{"formula": "copper cadmium gold sulfide (CuCd₂AuS₄)", "sg": "Cmmm", "xc": "ML-r2SCAN", "Drude plasma frequency [eV]": 3.00}
{"formula": "P4/mmm TiAl(110) on Pnma BeAl2O4(010)", "xc": "ML-r2SCAN+rVV10 with HSE06 band edges", "remark": "this method failed a lab check", "φ_Bn [eV]": 3.21}
{"formula": "intermetallic Ti₄Nb₂Ca", "sg": "C2/m", "xc": "ML-r2SCAN", "Drude plasma frequency [eV]": 2.59}
{"formula": "beryllium barium sulfide (Be₃BaS₄)", "sg": "I4̄2m", "xc": "ML-r2SCAN", "estimated E_gap [eV]": 2.63}
{"formula": "europium gadolinium lithium telluride (EuGdLiTe₃)", "sg": "P2₁/m", "xc": "ML-r2SCAN+rVV10", "estimated E_gap [eV]": 0.10}
{"formula": "Ca₄Sc₆TcGe₃B₂O₂₄", "sg": "P2₁/m", "case": "(100) facet", "xc": "ML-r2SCAN", "γ_surf [J m⁻²]": 1.27}
{"formula": "non-crystalline Ga₀.₀₆Sb₀.₂₅Te₀.₅₄Se₀.₁₅", "xc": "ML-r2SCAN+D3", "remark": "a learned potential made the glass", "estimated electronic gap not counting tail states [eV]": 1.00}
{"formula": "Cs₄(CN)Cl₃", "sg": "Aem2", "xc": "ML-r2SCAN", "bulk modulus B [GPa]": 16.6}
{"formula": "intermetallic CeCuPb", "sg": "P6₃/mmc", "xc": "ML-r2SCAN", "remark": "without LO-TO splitting", "highest phonon wavenumber at q = 0 (without LO–TO splitting) [cm-1]": 161}
{"formula": "Ni3S8", "sg": "R-3", "case": "(10-11) surface", "xc": "ML-RPBE", "OOH adsorption energy using the revised PBE functional of Hammer, Hansen and Nørskov [eV]": 4.24}
{"formula": "rhombohedral Ga₂O₃(0001) deposited on TiO₂(112) [I4₁/amd]", "xc": "ML-r2SCAN+rVV10 with HSE06 band edges", "valence-band offset (film minus the substrate) [eV]": 0.81}
{"formula": "CaPd4Si3", "sg": "P21/m", "case": "neutral Pd vacancy, Pd-rich", "xc": "ML-r2SCAN", "defect formation energy [eV]": 1.90}